Learned estimates of DFT results for known or invented materials.

Crystal  Space group  Case  Theory  Remark  (0/-1) charge transition level above the VBM [eV]
Nb2O6Sr  Pa-3  O_i  ML-DD-RSH-CAM  further charges may be stable  3.35
chalcopyrite copper aluminum telluride  -  Ba_Te  ML-r2SCAN+rVV10 with HSE06 band edges  further charges may be stable  1.05
Li3NdAs2  P-3m1  Nd vacancy  ML-r2SCAN with HSE06 band edges  further charges may be stable; 4f levels left out  0.00
Bi2O9Ti3  Pmmn  Cl_O  ML-r2SCAN with HSE06 band edges  further charges may be stable  3.44